Ag/AlGaN$_2$(0001) by ML-r2SCAN with HSE06 band edges (remark: this method failed a lab check) → Schottky barrier Φ$_n$ 1.56 eV
CoSn$_2$/Si(110), with Sc segregated at the interface by ML-r2SCAN with HSE06 band edges (remark: this method failed a lab check) → Schottky barrier Φ$_n$ 0.40 eV
ErSi/3C-SiC(001) by ML-r2SCAN with HSE06 band edges (remark: this method failed a lab check; 4f levels left out) → Schottky barrier Φ$_n$ 0.50 eV
Re$_3$B/Si(110) by ML-r2SCAN with HSE06 band edges (remark: this method failed a lab check) → Schottky barrier Φ$_n$ 0.50 eV
Y2In on GaAs(001) by ML-r2SCAN with HSE06 band edges (remark: this method failed a lab check) → Schottky barrier Φ$_n$ 0.23 eV
TiCu2Al on AlP(001) by ML-r2SCAN with HSE06 band edges (remark: this method failed a lab check) → Schottky barrier Φ$_n$ 0.50 eV
Pt$_5$Ga$_3$/Si(111) by ML-r2SCAN with HSE06 band edges (remark: this method failed a lab check) → Schottky barrier Φ$_n$ 0.74 eV
CoSi on AlGaSb2(110) by ML-r2SCAN with HSE06 band edges (remark: this method failed a lab check) → Schottky barrier Φ$_n$ 0.36 eV
YGa$_2$/CdTe(001) by ML-r2SCAN with HSE06 band edges (remark: this method failed a lab check) → Schottky barrier Φ$_n$ 0.25 eV
VPd$_2$/β-Ga$_2$O$_3$(100) by ML-r2SCAN with HSE06 band edges (remark: this method failed a lab check) → Schottky barrier Φ$_n$ 0.51 eV
VSn$_2$/Ga$_2$AsSb(001) by ML-r2SCAN with HSE06 band edges (remark: this method failed a lab check) → Schottky barrier Φ$_n$ 0.25 eV
ScNiGa2 on Ge(110) by ML-r2SCAN with HSE06 band edges (remark: this method failed a lab check) → Schottky barrier Φ$_n$ 0.39 eV
YPd$_3$/AlN(0001) by ML-r2SCAN with HSE06 band edges (remark: this method failed a lab check) → Schottky barrier Φ$_n$ 2.81 eV
Hf/4H-SiC(000$\bar{1}$) by ML-r2SCAN with HSE06 band edges (remark: this method failed a lab check) → Schottky barrier Φ$_n$ 0.74 eV
Hf$_5$Ga$_3$/Si(001), with Te segregated at the interface by ML-r2SCAN with HSE06 band edges (remark: this method failed a lab check) → Schottky barrier Φ$_n$ 0.26 eV
Pt3Zn on β-Ga2O3(001) by ML-r2SCAN with HSE06 band edges (remark: this method failed a lab check) → Schottky barrier Φ$_n$ 1.27 eV
Ta$_5$Si$_3$/ZnO(000$\bar{1}$) by ML-r2SCAN with HSE06 band edges (remark: this method failed a lab check) → Schottky barrier Φ$_n$ 0.02 eV
Pt$_7$Cu/β-Ga$_2$O$_3$(001) by ML-r2SCAN with HSE06 band edges (remark: this method failed a lab check) → Schottky barrier Φ$_n$ 1.47 eV
NbB/Cd$_2$SeTe(001) by ML-r2SCAN with HSE06 band edges (remark: this method failed a lab check) → Schottky barrier Φ$_n$ 0.09 eV
Rh$_2$Sb/AlN(0001) by ML-r2SCAN with HSE06 band edges (remark: this method failed a lab check) → Schottky barrier Φ$_n$ 2.30 eV
TiSi/ZnO(0001) by ML-r2SCAN with HSE06 band edges (remark: this method failed a lab check) → Schottky barrier Φ$_n$ -0.80 eV
ZrNi2Ga on BeTe(001) by ML-r2SCAN with HSE06 band edges (remark: this method failed a lab check) → Schottky barrier Φ$_n$ 1.76 eV
YPt$_3$/SiGe(001) by ML-r2SCAN with HSE06 band edges (remark: this method failed a lab check) → Schottky barrier Φ$_n$ 0.71 eV
Pd2As on 6H-SiC(0001) by ML-r2SCAN with HSE06 band edges (remark: this method failed a lab check) → Schottky barrier Φ$_n$ 1.23 eV